{"formula": "Ti2TaFeSb6(010) slab", "sg": "Cm", "xc": "ML-r2SCAN", "ΔE_ads(H2O) at the r²SCAN level [eV]": -0.93}
{"formula": "cubic HfRu(110) on a tetragonal TeO2(101) substrate", "xc": "ML-r2SCAN+rVV10", "remark": "this method failed a lab check", "work per unit area to separate the interface into two free surfaces [J m⁻²]": 3.42}
{"formula": "junction between β-Al1.25Ga0.75O3 and β-Al0.5Ga1.5O3 grown on β-AlGaO3(−201)", "xc": "an ML model of a dielectric-dependent hybrid + SOC", "remark": "this method failed a lab check", "band offset CBM(β-Al0.5Ga1.5O3) − CBM(β-Al1.25Ga0.75O3) [eV]": -0.73}
{"formula": "Ge in Cu at 550 K", "xc": "ML-r2SCAN", "grain boundary segregation free energy [eV]": -0.39}
{"formula": "Pb2Mg5S3I8", "sg": "P-3m1", "xc": "ML-r2SCAN+rVV10", "shear modulus μ [GPa]": 13.2}
{"formula": "Hf3C2", "sg": "R-3m", "xc": "ML-r2SCAN", "Drude plasma frequency calculated with r2SCAN [eV]": 3.49}
{"formula": "W5Si3 on β-Ga2O3(-201)", "xc": "ML-r2SCAN with HSE06 band edges", "remark": "this method failed a lab check", "n-SBH [eV]": 0.06}
{"formula": "junction between In0.25Al0.75As0.5625P0.4375 and GaAs0.625Sb0.375 grown on AlP(001)", "xc": "ML-HSE06 + SOC", "remark": "this method failed a lab check", "band offset VBM(In0.25Al0.75As0.5625P0.4375) − VBM(GaAs0.625Sb0.375) [eV]": -1.20}
{"formula": "RuMnZr2(321) slab", "sg": "Fm-3m", "xc": "ML-r2SCAN", "surface energy γ [J m⁻²]": 1.95}
{"formula": "Ni4B3 on β-Ga2O3(001)", "xc": "ML-r2SCAN", "interfacial energy γ [J m⁻²]": 1.61}
{"formula": "amorphous 43.8Nb2O5–43.8ZrO2–12.5Sc2O3 (mol%)", "xc": "ML-r2SCAN+rVV10", "remark": "a learned potential made the glass", "volumetric mass density [g cm⁻³]": 4.73}
{"formula": "HfO2 with a crystalline AlMo metal gate", "xc": "ML-r2SCAN", "remark": "a learned potential made the glass; this method failed a lab check", "effective gate work function φ_m,eff [eV]": 3.74}
{"formula": "Ca2SbMoO6", "sg": "P2", "xc": "ML-r2SCAN+U and HSE06", "low-frequency dielectric constant": 14.4}
{"formula": "Hf2Y2O3(31-1) slab", "sg": "C2/m", "xc": "ML-RPBE", "energy of hydrogen adsorption with the revised Perdew–Burke–Ernzerhof (RPBE) functional [eV]": -0.81}
{"formula": "orthorhombic SrTa2O6(001) on a trigonal Ho2O2Se(0001) substrate", "xc": "ML-r2SCAN+rVV10", "remark": "this method failed a lab check", "work per unit area to separate the interface into two free surfaces [J m⁻²]": 1.39}
{"formula": "Pt8NiFe3Ti4", "sg": "P2/m", "xc": "ML-r2SCAN", "mean linear CTE at 300 K [ppm/°C]": 9.6}